Estimates from a network trained on simulations

ML-r2SCAN meta-GGA gives a (101)-oriented surface of InTa2S4 (indium tantalum sulfide) (space group No. 25) a mean in-plane tensile surface stress of 0.0 N/m.
ML-r2SCAN+rVV10 gives the (111) surface of Sr3AlCr2F12 (space group I4/mcm) a mean in-plane tensile surface stress of 0.5 N/m.
ML-r2SCAN meta-GGA gives the (100) surface of In4Cu3AgTe4S4 (space group Pnma) a mean in-plane tensile surface stress of 0.2 N/m.
ML-r2SCAN meta-GGA predicts that the (100) surface of CaMgSi4 (space group Immm) has a mean in-plane tensile surface stress of 1.2 N/m.